Surrogate-model predictions

formula	theory	work of separation [J m-2]
cubic C (100) deposited on rhombohedral ZnSnO3 (11-20)	ML-predicted r²SCAN+rVV10	3.23